Surrogate-model predictions for possibly hypothetical materials

formula, space group, system, theory, remark, result
Ti8Bi2Sb, C2/m, (311)-oriented surface, ML-r2SCAN, -, work function 3.9 eV
NiSc2GeO6, R3, -, ML-HSE06, -, electronic permittivity 4.1
amorphous W65Si35 oxide, -, -, ML-r2SCAN with HSE06's shift, a learned potential made the glass; this method failed a lab check, predicted Tauc gap 4.2 eV
SrPtAl2, R3m, -, ML-r2SCAN, -, predicted band gap 0.0 eV
Y2Cu2Si, C2/c, (010)-oriented surface, ML-r2SCAN, -, work function 3.4 eV
NbMn3B2, P6/mmm, -, ML-r2SCAN, -, formation energy -0.3 eV per atom
Sr3ZrSe5, C2/c, "(110) surface, from the bulk band edges", ML-HSE06, -, ionization energy 5.0 eV
amorphous Ge61Al24Sc15 oxynitride with 40% N, -, -, ML-r2SCAN, a learned potential made the glass, formation energy -1.9 eV/atom